According to ML-r2SCAN, Li2CdCl4 [P4122] has an electron effective mass of 0.51 m_e.
At the ML-r2SCAN+U level, Cs2WCuF5 [I4mm] shows an electron effective mass of 0.66 m_e.
According to ML-r2SCAN+rVV10, Ba5OS4 [C2/m] has an electron effective mass of 0.54 m_e.
At the ML-r2SCAN level, TmGa2O4 [Pbca] shows an electron effective mass of 0.72 m_e.
According to ML-r2SCAN, YCuSnTe3 [Cmcm] has an electron effective mass of 0.41 m_e.
At the ML-r2SCAN+rVV10 level, C12H12Cl4N2Pd [P-1] shows an electron effective mass of 4.9 m_e.
According to ML-r2SCAN+rVV10, SrHPO4·2H2O [Cc] has an electron effective mass of 0.50 m_e.
According to ML-r2SCAN+U, TlVB2N7 [P21/c] has an electron effective mass of 4.5 m_e.
According to ML-r2SCAN, CsRbAc2Be2Te6 [Cmcm] has an electron effective mass of 0.63 m_e.
At the ML-r2SCAN+U level, CrTi(PO4)2 [P1] shows an electron effective mass of 17.5 m_e.
At the ML-r2SCAN+U level, Ca6Co3GaO12 [R-3c] shows an electron effective mass of 11.3 m_e.
At the ML-r2SCAN level, LiScZr15O31 [P1] shows an electron effective mass of 7.1 m_e.
According to ML-r2SCAN+U+rVV10, InCrSbF6 [P1] has an electron effective mass of 1.32 m_e.
At the ML-r2SCAN+rVV10 level, K4BaI6 [Pc] shows an electron effective mass of 0.52 m_e.
At the ML-r2SCAN level, Sc4SeS5 [I4/mmm] shows an electron effective mass of 0.35 m_e.
At the ML-r2SCAN+rVV10 level, Rb2KTlI4 [P2/m] shows an electron effective mass of 0.55 m_e.